Pb(111) on C(111) (diamond structure) | ML-r2SCAN+rVV10 (remark: this method failed a lab check) | work of separation: 0.5 J/m²
CoAl(110) bonded to B-ended MoB2(0001) | ML-r2SCAN+rVV10 (remark: this method failed a lab check) | work of separation: 3.9 J/m²
V(110) bonded to Li2SiO3(100) | ML-r2SCAN+rVV10 (remark: this method failed a lab check) | work of separation: 0.8 J/m²
Os(0001) bonded to MoB2(01−12) | ML-r2SCAN+rVV10 (remark: this method failed a lab check) | work of separation: 4.2 J/m²
Y(0001) bonded to polar orthorhombic hafnia-structured ZrO2(210) | ML-r2SCAN+rVV10 (remark: this method failed a lab check) | work of separation: 2.1 J/m²
Ni(111) bonded to BaO(110) | ML-r2SCAN+rVV10 (remark: this method failed a lab check) | work of separation: 1.3 J/m²
Ni(111) bonded to V-ended V3Si(111) | ML-r2SCAN+rVV10 (remark: this method failed a lab check) | work of separation: 4.5 J/m²
In(101) on PbWO4(001) (scheelite structure) | ML-r2SCAN+rVV10 (remark: this method failed a lab check) | work of separation: 0.4 J/m²
Fe(110) on TiSi2(001) (C49 structure) | ML-r2SCAN+rVV10 (remark: this method failed a lab check) | work of separation: 4.0 J/m²
Pd(001) bonded to MoSi2(001) | ML-r2SCAN+rVV10 (remark: this method failed a lab check) | work of separation: 4.7 J/m²
Pd(111) on B-ended VB2(0001) (aluminium diboride structure) | ML-r2SCAN+rVV10 (remark: this method failed a lab check) | work of separation: 4.0 J/m²
Au(111) bonded to C49-structured TiSi2(010) | ML-r2SCAN+rVV10 (remark: this method failed a lab check) | work of separation: 2.6 J/m²